Estimates, from a fitted model

compound | ML-estimated atomic volume [Å³ per atom]
LiUB₅O₁₁Br (space group P2₁/c): 12.42
plutonium trioxide: 13.50